Estimated by a model fitted to DFT

Formula & System & Functional & Energy lowering upon pairing, v_O(+1) + Co_i(+1) → v_O–Co_i(+2) [eV] \\
\hline
monoclinic ZrO2 & vacancy of O next to interstitial Co & estimated HSE06 & 0.5 \\